These calculated values have been blurred a little, so none is exact

monoclinic HfO2 (P21/c), nearest-neighbor pair of a H interstitial and W at a Hf site; approximate HSE06; pair binding energy at total charge +2 -0.07 eV
α-Al2O3, Ga_Al substitutional defect and Ca substituting for Al on neighbouring sites; approximate HSE06; stabilization energy of the pair in Ca_Al(+2) + Ga_Al(0) → Ca_Al–Ga_Al(+2) 0.37 eV
HfZrO4 (Pc), mobile interstitial Mn in charge state +3, ordered ferroelectric, unpaired electrons: 4; approximate r2SCAN; energy barrier for diffusion (excluding formation) (along [1 0 0]) 2.47 eV
bulk hexagonal BN, mobile interstitial Sn with charge +2; approximate r2SCAN; rate-limiting migration barrier (within the (0 0 1) plane) 0.19 eV